Rough figures, taken from calculations and perturbed at random

According to approximate DFT-HSE06, a complex of a substitutional zinc atom and a substitutional phosphorus atom (ZnSi–PSi) in elemental silicon-I has a binding energy of the complex (p-type limit, E$_F$ = E$_v$, positive = bound) of 0.58 eV. At the approximate DFT-HSE06 level, a complex of phosphorus substituting for silicon and boron substituting for silicon (PSi–BSi) in zircon-type hafnium(IV) silicate shows a binding energy of the complex (($\mathrm{B_{Si}}$-$\mathrm{P_{Si}}$)$^{2+}$ from $\mathrm{B_{Si}}^{+}$ + $\mathrm{P_{Si}}^{+}$, positive = bound) of -0.14 eV. At the approximate DFT-HSE06 level, a complex of silicon substituting for hafnium and sulfur substituting for oxygen (SiHf–SO) in monoclinic hafnium dioxide (P2$_1$/c, monoclinic) (remark: a level of S_O–Si_Hf may be missing) shows a binding energy of the complex (($\mathrm{S_{O}}$-$\mathrm{Si_{Hf}}$)$^{0}$ from $\mathrm{S_{O}}^{0}$ + $\mathrm{Si_{Hf}}^{0}$, positive = bound) of 2.15 eV. According to approximate DFT-HSE06, a complex of nitrogen substituting for oxygen and nitrogen substituting for oxygen (NO–NO) in rhombohedral lanthanum aluminum oxide (remark: the host may rearrange around N_O(+2)) has a binding energy of the complex (($\mathrm{N_{O}}$-$\mathrm{N_{O}}$)$^{2+}$ from $\mathrm{N_{O}}^{0}$ + $\mathrm{N_{O}}^{2+}$, positive = bound) of 3.12 eV. At the approximate DFT-HSE06 level, a complex of silicon substituting for boron and beryllium substituting for boron (SiB–BeB) in c-boron nitride shows a binding energy of the complex (n-type limit, E$_F$ = E$_c$, positive = bound) of 0.52 eV. According to approximate DFT-HSE06, a complex of a tin-site vacancy and yttrium substituting for tin (VSn–YSn) in romarchite (tin(II) oxide) has a binding energy of the complex (($\mathrm{Y_{Sn}}$-$\mathrm{V_{Sn}}$)$^{-}$ from $\mathrm{Y_{Sn}}^{+}$ + $\mathrm{V_{Sn}}^{2-}$, positive = bound) of 1.06 eV. According to approximate DFT-HSE06, a complex of the hydrogen interstitial and a nitrogen-site vacancy ($\mathrm{H_{i}}$–$\mathrm{V_{N}}$) in orthorhombic disilicon dinitride oxide (Cmc2$_1$, orthorhombic) (remark: v_N–H_i(0) can rearrange into a lower defect; v_N–H_i can rearrange into a lower defect; v_N(0) can rearrange into a lower defect; v_N can rearrange into a lower defect) has a binding energy of the complex (neutral pair from neutral constituents, positive = bound) of 3.94 eV. According to approximate DFT-HSE06, Al on In's site next to N on O's site in bixbyite In2O3 (Ia-3) (remark: the host may rearrange around Al_In–N_O(+5); Al_In–N_O(+5) may not be converged) has a binding energy of the complex (($\mathrm{Al_{In}}$-$\mathrm{N_{O}}$)$^{5+}$ from $\mathrm{Al_{In}}^{+}$ + $\mathrm{N_{O}}^{4+}$, positive = bound) of 1.02 eV. According to approximate DFT-HSE06, a complex of a nitrogen-site vacancy and yttrium substituting for aluminum (VN–YAl) in w-aluminium nitride has a binding energy of the complex (($\mathrm{Y_{Al}}$-$\mathrm{V_{N}}$)$^{2+}$ from $\mathrm{Y_{Al}}^{0}$ + $\mathrm{V_{N}}^{2+}$, positive = bound) of 1.41 eV. According to approximate DFT-HSE06, a complex of the hydrogen interstitial and lanthanum substituting for strontium ($\mathrm{H_{i}}$–$\mathrm{La_{Sr}}$) in tetragonal strontium titanium oxide (I4/mcm, tetragonal) (remark: sensitive to the host's soft mode; the perfect host can distort, which the reference lacks) has a binding energy of the complex (E$_F$ = E$_v$ + E$_g$/2, positive = bound) of 0.16 eV. According to approximate DFT-HSE06, a complex of tin substituting for germanium and gallium substituting for silicon (SnGe–GaSi) in zincblende SiGe (F$\bar{4}$3m, cubic) (an ordered alloy) (remark: Sn_Ge(0) can rearrange into a lower defect) has a binding energy of the complex (($\mathrm{Ga_{Si}}$-$\mathrm{Sn_{Ge}}$)$^{-}$ from $\mathrm{Ga_{Si}}^{-}$ + $\mathrm{Sn_{Ge}}^{0}$, positive = bound) of -0.21 eV. At the approximate DFT-HSE06 level, a complex of titanium substituting for gallium and nitrogen substituting for oxygen (TiGa–NO) in beta-gallia (C2/m, monoclinic) shows a binding energy of the complex (neutral pair from neutral constituents, positive = bound) of 1.38 eV.